formula & theory & density ρ [g/cm3] \\
\hline
Te$_{24.2}$Ti$_{13}$O$_{39.6}$N$_{23.2}$ glass & an ML model of a learned potential & 4.7 \\
Si$_{20.2}$La$_{15.8}$Ti$_{3.6}$O$_{38.7}$N$_{21.7}$ glass & an ML model of a learned potential & 4.5 \\
amorphous Mg37As37Al22Y4 oxide & an ML model of a learned potential & 3.5 \\
amorphous Al42Si33Sc15Y10 oxide & an ML model of a learned potential & 3.0 \\
gallium-arsenic-antimony-tellurium-selenium glass (16 at.% Ga, 14 at.% As, 5 at.% Sb, 32 at.% Te and 33 at.% Se) & an ML model of a learned potential & 5.1 \\
gallium-silicon-selenium-sulfur glass (5 at.% Ga, 22 at.% Si, 5 at.% Se and 68 at.% S) & an ML model of a learned potential & 1.9 \\
arsenic-antimony-tellurium-selenium glass (31 at.% As, 10 at.% Sb, 30 at.% Te and 29 at.% Se) & an ML model of a learned potential & 5.0 \\
indium-germanium-silicon-selenium glass (7 at.% In, 21 at.% Ge, 7 at.% Si and 65 at.% Se) & an ML model of a learned potential & 4.0 \\
Si$_{22.3}$Ta$_{10.5}$O$_{59.8}$N$_{7.4}$ glass & an ML model of a learned potential & 3.9 \\
aluminum-antimony-tellurium-sulfur glass (13 at.% Al, 22 at.% Sb, 32 at.% Te and 33 at.% S) & an ML model of a learned potential & 4.6 \\
germanium-selenium-sulfur glass (18 at.% Ge, 46 at.% Se and 36 at.% S) & an ML model of a learned potential & 3.2 \\
Si$_{30.9}$Mg$_{7.7}$O$_{45.5}$N$_{16}$ glass & an ML model of a learned potential & 2.6 \\